# Neural-network predictions

ML-r2SCAN+rVV10 shifted to the HSE06 gap predicts that Ba8AuP5 (Cc) has a linear absorption coefficient (direct transitions, 589 nm) of 19.7 per μm.

ML-DFT (r2SCAN) gives Np(AsO4)F (P21/c) a Debye characteristic temperature of 339 K.

ML-DFT (r2SCAN) gives Co2Ni5Si (P4/mmm) a largest principal plasma frequency of 4.93 eV.

ML-DFT (r2SCAN) gives Zr6RhAl2 (P-62m) a spectral reflectance R(λ) at 550 nm of 53.7 %.